# Estimates from a network trained on simulations for known or invented materials

crystal; symmetry; system; method; remark; (0/-1) thermodynamic transition level above the valence band edge [eV]
yavapaiite-type BaHf(PO4)2; -; Nb_Hf; ML-r²SCAN with HSE06 band edges; further charges may be stable; 5.0
BaSr3Ge4N8; P2_1/c; Ge_N; ML-DFT-HSE06; further charges may be stable; 1.9
Sr6CaZr(BO3)6; R-3; Li_Sr; ML-r²SCAN with HSE06 band edges; further charges may be stable; 1.7
Li2YBSe4; I-4; Li vacancy; ML-DFT-HSE06; further charges may be stable; 0.3
AlGe2As; Pmm2; interstitial As; ML-r²SCAN+rVV10 with HSE06 band edges; further charges may be stable; 0.4
MoO2; R3m; N_O; ML-r²SCAN+rVV10 with HSE06 band edges; further charges may be stable; 0.3
Ag2HgSiS4; I-42m; Ir_Hg; ML-r²SCAN with HSE06 band edges; further charges may be stable; 1.3
Mg2TeSe; P3m1; Li_Mg; ML-r²SCAN+rVV10 with HSE06 band edges; further charges may be stable; 0.6
BiTeSe4; C2; V_Bi; ML-r²SCAN with HSE06 band edges; further charges may be stable; 0.2
BaSbS; P2_1/c; V_Sb; ML-DD-RSH-CAM; further charges may be stable; 0.4
Cu2CdGeSe2S2; C2; P on S's site; ML-r²SCAN with HSE06 band edges; further charges may be stable; 0.4
Li6MgSe4; P-42m; V_Se; ML-DFT-HSE06; further charges may be stable; 3.9
Te2O5; P2_1; C_O; ML-DFT-HSE06; further charges may be stable; 2.4
BaIn2Ge3O10; P2_1/m; Ba_In; ML-r²SCAN with HSE06 band edges; further charges may be stable; 1.5
ZnWN2; P6_3/mmc; N_i; ML-DFT-HSE06; further charges may be stable; 0.2